Neural-network predictions for real and hypothetical materials (not first-principles results).

## Sr0.5Ca0.5SnO3/NaTa0.25Sb0.75O3 on KTaO3(001)
an ML model of a dielectric-dependent hybrid with spin–orbit coupling results
remark: this method failed a lab check
CBO (NaTa0.25Sb0.75O3 − Sr0.5Ca0.5SnO3): -0.88 eV

## amorphous Al23Ge6Te71
ML-r²SCAN+D3 results
remark: a learned potential made the glass
predicted E_gap (excl. tail states): 1.12 eV

## ZnTe/CdSeTe (Te content 37.5%) heterojunction, coherently strained to (001)-oriented InAs0.9375P0.0625
ML-HSE06 with spin–orbit coupling results
remark: this method failed a lab check
VBO (ZnTe − CdSe0.625Te0.375): 0.29 eV

## SrHfO3/SrHf0.5Ti0.5O3 heterojunction, coherently strained to (001)-oriented Sr0.5Pb0.5Hf0.5Sn0.5O3
an ML model of a dielectric-dependent hybrid with spin–orbit coupling results
remark: this method failed a lab check
CBO (SrHf0.5Ti0.5O3 − SrHfO3): -1.50 eV

## a-Ta0.69Ti0.14Ge0.09Zr0.08O2.34
ML-r²SCAN results
remark: a learned potential made the glass
static k value: 18.6

## As1 S1 Sc1 Zn1 (space group R3m)
ML-DD-r²SCANH with spin-orbit coupling results
predicted energy gap: 1.30 eV

## Sb (space group R-3m), dilute Ge solute
ML-r²SCAN+rVV10 results
solution enthalpy referenced to the pure solute element: 0.27 eV

## Ga14 Ir7 La2 Ru9 Zn1 (1 1 1) surface (space group P4/mmm)
ML-r²SCAN results
surface formation energy: 1.83 J/m2